Surrogate-model predictions

Within ML-predicted r2SCAN+rVV10, TaC(100) on a Ti4O5(001) substrate is found to have a work of separation of 2.37 J m-2.
Within ML-predicted r2SCAN+rVV10, Cu3Au(100) on a Sr3GeO(010) substrate (remark: this method failed a lab check: work of separation) is found to have a work of separation of 1.31 J m-2.
Ir(001) deposited on scheelite-type SrMoO4(112) was studied in ML-predicted r2SCAN+rVV10 (remark: this method failed a lab check: a work of adhesion's change between two substrates), where its work of separation equals 0.97 J m-2.
Within ML-predicted r2SCAN+rVV10, Al2Ge2O7(100) on a SrCaSi(001) substrate is found to have a work of separation of 2.39 J m-2.
K2Pt(111) on a 6H SiC(0001)A substrate was studied in ML-predicted r2SCAN+rVV10, where its work of separation equals 1.76 J m-2.
Hf(0001) deposited on antifluorite-type Na2O(111) was studied in ML-predicted r2SCAN+rVV10 (remark: this method failed a lab check: a work of adhesion's change between two substrates), where its work of separation equals 0.62 J m-2.
LaSn3(100) on a Mo3Ga(110) substrate was studied in ML-predicted r2SCAN+rVV10, where its work of separation equals 3.53 J m-2.
LaMg(110) on a cubic ZnS(110) substrate was studied in ML-predicted r2SCAN+rVV10 (remark: this method failed a lab check: work of separation), where its work of separation equals 1.78 J m-2.
Within ML-predicted r2SCAN+rVV10, FeSi(110) on a SiC(100) (F-43m) substrate is found to have a work of separation of 4.82 J m-2.
Cmcm NbB(010) on Pbam Ru5Si3(110) was studied in ML-predicted r2SCAN+rVV10, where its work of separation equals 4.98 J m-2.
Within ML-predicted r2SCAN+rVV10, Cmc21 WP2(021) on R-3m Ca2PI(10-14) (remark: this method failed a lab check: work of separation) is found to have a work of separation of 0.91 J m-2.
Within ML-predicted r2SCAN+rVV10, ZrB12(110) on a RuO2(100) substrate is found to have a work of separation of 4.23 J m-2.
TiN(001) deposited on rhenium diboride-type ReB2(10−10) was studied in ML-predicted r2SCAN+rVV10 (remark: this method has passed no lab check, and failed one on pairs that react), where its work of separation equals 2.49 J m-2.
Pbcn FeAl3Si2(001) on I4/mmm Y2BiO2(001) was studied in ML-predicted r2SCAN+rVV10, where its work of separation equals 2.35 J m-2.
Within ML-predicted r2SCAN+rVV10, PrH2(111) on an InVO4(010) substrate (remark: this method failed a lab check: work of separation) is found to have a work of separation of 1.97 J m-2.
Pm-3m TaIr3(110) on Cmcm TaB(010) was studied in ML-predicted r2SCAN+rVV10, where its work of separation equals 5.7 J m-2.
Within ML-predicted r2SCAN+rVV10, Pm-3m Cu3Au(110) on P3221 SiO2(10-10) (remark: this method failed a lab check: work of separation) is found to have a work of separation of 1.97 J m-2.
Within ML-predicted r2SCAN+rVV10, Y5Ge3(0001) on a Sb(0001) substrate is found to have a work of separation of 1.64 J m-2.
Within ML-predicted r2SCAN+rVV10, I4/mcm Ni2B(110) on R32 Ni3Se2(10-11) is found to have a work of separation of 2.42 J m-2.
Within ML-predicted r2SCAN+rVV10, Cmcm HfTe5(010) on Fm-3m PrH2(111) is found to have a work of separation of 1.03 J m-2.
Within ML-predicted r2SCAN+rVV10, W2B(211) on a LaOF(001) substrate (remark: this method failed a lab check: work of separation) is found to have a work of separation of 1.34 J m-2.
Within ML-predicted r2SCAN+rVV10, SrGa4(101) on a Ru2Si(100) substrate is found to have a work of separation of 3.72 J m-2.
Within ML-predicted r2SCAN+rVV10, Cmcm SrSn(001) on Cmce KO(111) (remark: this method failed a lab check: work of separation) is found to have a work of separation of 0.34 J m-2.
Fm-3m Cu(100) on I41md NbAs(101) was studied in ML-predicted r2SCAN+rVV10, where its work of separation equals 2.73 J m-2.